Estimates, from a fitted model

Columns: ML-estimated bandgap [eV]; ML-estimated melting point T_m [K]; ML-estimated formation enthalpy [eV/atom]
Zn2Ge2Sb3P (No. 5) 0.80 872 -0.13
Rb2NaYBr6 5.3 980 -2.12
Ba2Eu3MgZnSe7 2.1 1585 -1.99
Na0.9Cu0.1In5S8 2.1 1257 -0.81
Nb1.96Ta0.04Cu3O8 2.5 1528 -1.91
Ga1.04Sb0.96S0.3 0.76 951 -0.33
Zn0.94Ca0.06O 3.3 1944 -1.87
Al0.41In0.59P 2.3 1452 -0.51
Cs3Sb2Br4.21Cl4.79 2.6 868 -1.46
Ba3Sn0.6Bi2.4Se8 0.74 1259 -1.19
Bi0.74Dy0.26VO4 (No. 141) 2.6 1424 -2.25
Li2FeI4 2.7 698 -0.98
TaSN (No. 12) 1.3 1772 -1.11
Li13As4N10Cl3 4.0 1111 -0.76
Bi3Al5Se12 1.4 1121 -0.76
Ca3TaSi2In3O14 4.7 1857 -2.86